Q: What does ML-r2SCAN give for the (102) surface of LiGaSnS4 in I-4, tetragonal (from the bulk band edges)?
A: The ionization energy is 6.9 eV.

Task: estimate the ML-HSE06+SOC result for the GaAs1−xSbx (x = 0.4375)–InxAl1−xAs (x = 0.5625) heterointerface on a (001) InP substrate (remark: this method failed a lab check).
Answer: hole barrier from the first layer into the second 0.6 eV

Task: estimate the ML-r2SCAN result for Ti3CrRh2 in Cmmm.
Answer: formation energy -0.6 eV/atom

Task: estimate the ML-r2SCAN+rVV10 result for a-Zn0.51Sn0.38Si0.11O1.49 (remark: a learned potential made the glass).
Answer: formation energy -1.8 eV/atom

Task: estimate the ML model of a dielectric-dependent hybrid+SOC result for the KTaxSb1−xO3 (x = 0.5)–Ba0.5Sr0.5Sn0.25Ti0.75O3 heterointerface on a (001) KTa0.5Sb0.5O3 substrate (remark: this method failed a lab check).
Answer: hole barrier from the first layer into the second -0.5 eV

Task: estimate the ML-r2SCAN+rVV10 with HSE06 band edges result for YCu5 (10-10) [P6/mmm] deposited on HfO2 (110) [Pca2_1] (remark: this method failed a lab check).
Answer: electron barrier 1.4 eV

Q: What does ML-r2SCAN+rVV10 give for 1L-Bi2Se3 on a Ta (111) electrode?
A: The unrelaxed work of separation is 5.8 J/m².

Q: What does ML-r2SCAN+rVV10 give for Pd(111) on HfN(110) (rock salt structure) (remark: this method failed a lab check)?
A: The work of separation is 4.2 J/m².

Q: What does ML-r2SCAN give for a-Zn0.9Sn0.07Ga0.03O1.08 (remark: a learned potential made the glass)?
A: The static dielectric constant is 13.

Task: estimate the ML-HSE06 result for La6GeTe5 in C2/m, monoclinic.
Answer: estimated band gap 0.0 eV

Q: What does ML-r2SCAN+rVV10 with HSE06 band edges give for 1L-α-In2Se3 (tetrahedral In down) on a Co (0001) electrode (remark: this method failed a lab check)?
A: The electron barrier is 0.1 eV.

Q: What does ML-r2SCAN+rVV10 give for Fm-3m Co(100) on Pa-3 MgSe2(100) (remark: this method failed a lab check)?
A: The work of separation is 1.9 J/m².